These calculated values have been blurred a little, so none is exact

4H-SiC, magnesium–titanium complex (Mg(Si)–Ti(Si)) / approximate hybrid DFT (HSE06) / transition level above valence band (+1/0): 0.35 eV
beta-Si₃N₄, hafnium–vacancy complex (Hf(Si)–V(Si)) / approximate hybrid DFT (HSE06) (remark: the host may rearrange around Hf_Si–v_Si(-2); Hf_Si–v_Si(-4) may not be converged; Hf_Si–v_Si can rearrange into a lower defect) / transition level above valence band (-2/-4): 3.15 eV
alpha-Al₂O₃ in R-3c, germanium–zirconium complex (Ge(Al)–Zr(Al)) / approximate hybrid DFT (HSE06) / transition level above valence band (+2/0): 4.86 eV
monoclinic ordered Hf₀.₅Zr₀.₅O₂ in Pc, carbon–carbon complex (C(O)–C(O)), ordered alloy / approximate hybrid DFT (HSE06) (remark: a level of C_O–C_O may be missing) / transition level above valence band (0/-2): 3.97 eV
2H-WSe2 in P63/mmc, Cl on Se's site next to Cl on Se's site / approximate hybrid DFT (HSE06) (remark: Cl_Se–Cl_Se(+2) has its parts in two layers) / transition level above valence band (+2/0): 0.94 eV
monoclinic Ga₂O₃, nitrogen–lithium complex (N(O)–Liᵢ) / approximate hybrid DFT (HSE06) / transition level above valence band (+2/+1): 1.09 eV
alpha-quartz SiO₂ in P3₂21, arsenic dopant on a silicon site / approximate hybrid DFT (HSE06) / transition level above valence band (+1/-1): 4.28 eV
c-Si, zinc–silicon complex (Zn(Si)–Siᵢ) / approximate hybrid DFT (HSE06) (remark: Zn_Si–Si_i(+2) has rearranged away from the named sites; Zn_Si–Si_i(+1) has rearranged away from the named sites) / transition level above valence band (+2/+1): 0.63 eV